At the ML-DD-RSH-CAM level, H at an interstitial site in CdHgTe<sub>2</sub> [P-4m2, tetragonal] (remark: further charges may be stable) shows a (+1/0) thermodynamic transition level above the valence band edge of 0.95 eV.
According to ML-HSE06 hybrid DFT, interstitial H in CdV2O6 [C2/m] (remark: further charges may be stable) has a (+1/0) thermodynamic transition level above the valence band edge of 2.11 eV.
At the ML-HSE06 hybrid DFT level, a Se interstitial in BeCd<sub>3</sub>Se<sub>4</sub> [I-42m, tetragonal] (remark: further charges may be stable) shows a (+1/0) thermodynamic transition level above the valence band edge of 0.39 eV.
According to ML-r2SCAN+rVV10 with HSE06 band edges, a K interstitial in KLiTe [Pnma, orthorhombic] (remark: further charges may be stable) has a (+1/0) thermodynamic transition level above the valence band edge of 3.10 eV.
At the ML-DD-RSH-CAM level, Mo on Ta's site in Ag3TaS4 [P-43m] (remark: further charges may be stable) shows a (+1/0) thermodynamic transition level above the valence band edge of 1.05 eV.
At the ML-r2SCAN with HSE06 band edges level, interstitial F in CsYF4 [P4/m] (remark: further charges may be stable) shows a (+1/0) thermodynamic transition level above the valence band edge of 0.98 eV.
At the ML-r2SCAN with HSE06 band edges level, C incorporated on the N sublattice in N<sub>4</sub>Si<sub>3</sub> [P31c, trigonal] (remark: further charges may be stable) shows a (+1/0) thermodynamic transition level above the valence band edge of 1.31 eV.
At the ML-r2SCAN with HSE06 band edges level, Si incorporated on the Zn sublattice in stannite CuGaS<sub>4</sub>Zn<sub>2</sub> (remark: further charges may be stable) shows a (+1/0) thermodynamic transition level above the valence band edge of 1.78 eV.
According to ML-r2SCAN with HSE06 band edges, Ni on Cu's site in Cu3VSe4 [P-43m] (remark: further charges may be stable) has a (+1/0) thermodynamic transition level above the valence band edge of 0.28 eV.
According to ML-r2SCAN with HSE06 band edges, V on Mg's site in SbMgVO5 [P21/c] (remark: further charges may be stable) has a (+1/0) thermodynamic transition level above the valence band edge of 2.93 eV.
According to ML-r2SCAN with HSE06 band edges, an I-on-O antisite defect in BaBiIO<sub>2</sub> [Cmcm, orthorhombic] (remark: further charges may be stable) has a (+1/0) thermodynamic transition level above the valence band edge of 2.80 eV.
At the ML-HSE06 hybrid DFT level, Sc on Y's site in K4Y3ScS8 [R-3m] (remark: further charges may be stable) shows a (+1/0) thermodynamic transition level above the valence band edge of 0.01 eV.
At the ML-r2SCAN+rVV10 with HSE06 band edges level, Te incorporated on the Bi sublattice in anti-Ruddlesden–Popper Bi<sub>2</sub>Ca<sub>4</sub>O (remark: further charges may be stable) shows a (+1/0) thermodynamic transition level above the valence band edge of 1.42 eV.
At the ML-DD-RSH-CAM level, H at an interstitial site in MoNb<sub>2</sub>O<sub>8</sub> [P1, triclinic] (remark: further charges may be stable) shows a (+1/0) thermodynamic transition level above the valence band edge of 3.46 eV.
At the ML-DD-RSH-CAM level, Mn on In's site in AgIn5S8 [F-43m] (remark: further charges may be stable) shows a (+1/0) thermodynamic transition level above the valence band edge of 0.31 eV.
At the ML-HSE06 hybrid DFT level, F on S's site in RuS2 [Pa-3] (remark: further charges may be stable) shows a (+1/0) thermodynamic transition level above the valence band edge of 1.10 eV.